- LaRh2Sn (space group P63/mmc): ML-r2SCAN resistivity at 300 K 33.3 μΩ cm
- PbTi2GeO6 (space group R3): ML-HSE06 mean electron mass 2.62 electron masses
- CrBa3S6 (space group P21/m): ML-r2SCAN static permittivity 15.5
- Mo(110)/WO3(−101): ML-r²SCAN+rVV10 with HSE06 band edges electron barrier -0.07 eV